Rough figures, taken from calculations and perturbed at random.

Note that the approximate r²SCAN+rVV10 with HSE06 band edges conduction offset (film less substrate) for Cmcm BaPdS2(110) on P42/nmc ZrO2(101) is -1.22 eV.
Approximate r²SCAN+rVV10 with HSE06 band edges predicts the conduction offset (film less substrate) for cubic ZnTe(110) on a cubic CsCl(110) substrate to be about -3.3 eV.
For a system consisting of tetragonal CuGaSe₂(110) on a tetragonal SnO(001) substrate, the approximate r²SCAN+rVV10 with HSE06 band edges conduction offset (film less substrate) is about 0.78 eV.
Density functional theory with approximate r²SCAN+rVV10 with HSE06 band edges puts the conduction offset (film less substrate) for monoclinic Lu₂SiO₅(101̄) on a chalcopyrite AgAlTe₂(101) substrate at 1.26 eV.
If you need the conduction offset (film less substrate) for monoclinic Nb₂O₅(100) on an orthorhombic Sr₂Sn(100) substrate, approximate r²SCAN+rVV10 with HSE06 band edges gives about -0.56 eV.
